Neural-network predictions for known or invented materials

When ZrTi₁₄InSiIr₃ [Pccm, no. 49] is calculated with ML-r²SCAN, the predicted band gap is 0.00 eV.

When Ba₂Pt₆BSb [I-4m2, no. 119] is calculated with ML-r²SCAN, the predicted band gap is 0.00 eV.

When K₂BaTa₂O₇ [I4/mmm, no. 139] is calculated with ML-r²SCAN, the predicted band gap is 2.56 eV.

We ran ML-r²SCAN on Na2HgGeS4 [Pmn21] and found that its predicted band gap is 1.93 eV.

When Nb₆VRh [I4/mmm, no. 139] is calculated with ML-LDA, the predicted band gap is 0.00 eV.

We ran ML-GGA-PBEsol on Ba₅Ag₄In [P4/mmm, no. 123] and found that its predicted band gap is 0.00 eV.

When C₁₈H₁₆BrS₈ [P-1, no. 2] is calculated with ML-r2SCAN+rVV10, the predicted band gap is 0.04 eV.

We ran ML-r2SCAN+rVV10 on Y₆GaSb₂ [P-62m, no. 189] and found that its predicted band gap is 0.00 eV.

We ran ML-r2SCAN+U on FeGa₆CrO₁₂ [C2/c, no. 15] and found that its predicted band gap is 2.08 eV.

We ran ML-r2SCAN+rVV10 on La4AsP3 [Pmmm] and found that its predicted band gap is 0.00 eV.

When NbAl₂ [Cmmm, no. 65] is calculated with ML-r²SCAN, the predicted band gap is 0.00 eV.

When Rb₃InO₃ [I-43m, no. 217] is calculated with ML-r²SCAN, the predicted band gap is 2.29 eV.

When Ba₂NiZn₂ [R-3m, no. 166] is calculated with ML-r²SCAN, the predicted band gap is 0.00 eV.

When P2S3 [P21/m] is calculated with ML-r2SCAN+rVV10, the predicted band gap is 2.20 eV.

When Sm₃GdMo₂O₁₂ [P-42m, no. 111] is calculated with ML-r²SCAN (remark: 4f levels left out), the predicted band gap is 3.28 eV.

When Ba₃Sc₃NbNiTe₈ [Amm2, no. 38] is calculated with ML-r2SCAN+rVV10, the predicted band gap is 0.00 eV.

We ran ML-r²SCAN on LaRu₂Si₂ [Fddd, no. 70] and found that its predicted band gap is 0.00 eV.

We ran ML-r2SCAN+U on Zn₃CoSi₃Sn₃O₁₄ [Cmcm, no. 63] and found that its predicted band gap is 2.21 eV.

When Hg₄CdAs₂Br₄ [P2₁, no. 4] is calculated with ML-r2SCAN+rVV10, the predicted band gap is 1.75 eV.

We ran ML-r²SCAN on Sc₂Au₃Ga₅ [Ibam, no. 72] and found that its predicted band gap is 0.00 eV.

When Ni₆RhAlB₄ [C2/m, no. 12] is calculated with ML-r²SCAN, the predicted band gap is 0.00 eV.

We ran ML-r²SCAN on Zr₅SiB₉ [P-6, no. 174] and found that its predicted band gap is 0.00 eV.

We ran ML-r²SCAN on Mg2In4Ni [Cmcm] and found that its predicted band gap is 0.00 eV.

We ran ML-r2SCAN+U on Hg₂CuPoO₆ [R-3, no. 148] and found that its predicted band gap is 0.00 eV.